Machine-learning estimates for real and hypothetical materials (not calculations).

strontium metavanadate [No. 21] by ML-r²SCAN shifted to the HSE06 gap => static refractive index n(0) 2.0